{"formula": "Fe2OBr4", "sg": "P21/m", "xc": "ML-r²SCAN+U+rVV10", "crystal density [g/cc]": 4.3}
{"formula": "monoclinic SrGe3S4", "sg": "Pm", "xc": "ML-r²SCAN+rVV10 and r²SCAN", "C33 [GPa]": 66}
{"formula": "trigonal Ta2LiCuO4", "sg": "P-3m1", "xc": "ML-r²SCAN shifted to the HSE06 gap", "refractive index at 589 nm (E ⊥ c)": 3.4}
{"formula": "rhombohedral Ba3NaAsO6", "sg": "R-3c", "xc": "ML-DFT-r2SCAN", "Frohlich coupling strength for holes": 6}
{"formula": "rhombohedral Zn2RuNiSr6", "sg": "R-3", "xc": "ML-DFT-r2SCAN", "average volume per atom [Å³/atom]": 34}
{"formula": "trigonal Ca6N3IH2", "sg": "P-3m1", "xc": "ML-r²SCAN + spin-orbit coupling", "k-linear conduction-band spin-splitting coefficient [eV Å]": 0.000}
{"formula": "Na2MnBr4", "sg": "I-42m", "xc": "ML-r²SCAN+U+rVV10 shifted to the HSE06 gap", "Δn at 589 nm": 0.018}
{"formula": "ErPt5Ga2", "sg": "I4/mmm", "xc": "ML-DFT-r2SCAN", "Young's modulus (Y) [GPa]": 188}